amorphous silicon-boron-tellurium-selenium (16 at.% Si, 18 at.% B, 53 at.% Te and 13 at.% Se) was studied in ML-r2SCAN+rVV10 (remark: a learned potential made the glass), where its elastic modulus equals 18.5 GPa.
amorphous Ta57Hf28Al15 oxide was studied in ML-r²SCAN (remark: a learned potential made the glass), where its total dielectric constant (electronic + ionic) equals 16.4.
LiGdZn2O4 (Pmn2_1, orthorhombic) was studied in ML-DD-RSH-CAM with spin-orbit coupling, where its predicted bandgap equals 5.48 eV.
Re2FeNi12Ir8B6 (Fm-3m, cubic) was studied in ML-r²SCAN, where its predicted bandgap equals 0.00 eV.
Within an ML model of the study of adsorption in HSE06+D4 (starting from r2SCAN's structures), the (20-1) surface of OsRh2Mn3 (C2/m) is found to have a ΔE_ads(CO) at the HSE06-D4 level of -2.54 eV.
Sr3Ag2 (P4/mbm, tetragonal) was studied in ML-r²SCAN, where its ħω_p equals 2.87 eV.
Within ML-r²SCAN, V7Bi (I4/mmm, tetragonal) is found to have a bulk modulus B of 138 GPa.
Within ML-r²SCAN, Mg2ZnB6 (Pbam) is found to have a ΔEf of -0.08 eV/atom.
Within ML-r2SCAN+rVV10 with HSE06 band edges, a cubic TiN(100) contact to tetragonal Ba3In2O6(001) (remark: this method failed a lab check) is found to have an electron barrier height of -0.49 eV.
Bi2TiO5 (Cmc2_1, orthorhombic) was studied in ML-r²SCAN, where its static dielectric constant ε0 equals 33.7.
ordered SrAu2Sb1.5As0.5 (P2/m, monoclinic) was studied in ML-HSE, where its predicted bandgap equals 0.00 eV.
Within ML-r2SCAN+rVV10, H2SeO4 (C2/c, monoclinic) is found to have an electron effective mass of 0.65 m0.
Within ML-r²SCAN, Na2BaGeO4 (I-42m, tetragonal) is found to have a rigidity modulus of 32.2 GPa.
La2ZnCrO6 (P-1, triclinic) was studied in ML-HSE, where its predicted bandgap equals 2.43 eV.
ordered KTa0.75Nb0.25O3 (P321, trigonal) was studied in ML-r²SCAN, where its average linear thermal expansion coefficient at 300 K equals 9.7 ppm/K.
amorphous germanium-arsenic-antimony-selenium-sulfur (23 at.% Ge, 5 at.% As, 12 at.% Sb, 43 at.% Se and 17 at.% S) was studied in ML-r2SCAN+D3 (remark: a learned potential made the glass), where its predicted Eg excluding tail states equals 1.75 eV.